Properties predicted by machine learning for known or invented materials

ML-r²SCAN+rVV10 run on CuC3N3H4Br (No. 2) finished: valence-band hole effective mass = 14.0 m_e
ML-r²SCAN run on Sr4Bi4Br3ClO8 (No. 11) finished: valence-band hole effective mass = 2.73 m_e
ML-r²SCAN+rVV10 run on ZnC2NH8Br3 (No. 29) finished: valence-band hole effective mass = 4.2 m_e
ML-r²SCAN+rVV10 run on RbTbMnSe3 (Cmcm) finished: valence-band hole effective mass = 2.77 m_e
ML-r²SCAN+rVV10 run on Mg3SnTe4 (No. 13) finished: valence-band hole effective mass = 0.37 m_e
ML-r²SCAN run on La6MoW2N12 (P2221) finished: valence-band hole effective mass = 2.94 m_e
ML-r²SCAN run on Cu2BeSnS4 (I-42m) finished: valence-band hole effective mass = 0.77 m_e
ML-r²SCAN+rVV10 run on KSn4O6Cl (No. 191) finished: valence-band hole effective mass = 1.33 m_e